glassy Si₁₀C₆₄N₇H₁₉ (at.%, 3.075 g/cc) was studied in ML-r2SCAN+rVV10 (remark: a learned potential made the glass), where its formation energy per atom (E_form) equals 0.33 eV per atom.
Within ML-HSE06 + spin-orbit coupling, the GaAsSb (31.25% Sb)/InAsP (75% P) heterojunction (substrate: In₀.₃₁₂₅Al₀.₆₈₇₅As(001)) (remark: this method failed a lab check) is found to have a ΔEc (InAs₀.₂₅P₀.₇₅ relative to GaAs₀.₆₈₇₅Sb₀.₃₁₂₅) of -0.20 eV.
MoReB4 (P63/mmc) was studied in ML-r2SCAN meta-GGA, where its Drude plasma frequency equals 4.99 eV.
Within ML-r2SCAN meta-GGA, Tc₄Ni₃Zn₂ (P1̄, #2) is found to have an elastic shear modulus of 86 GPa.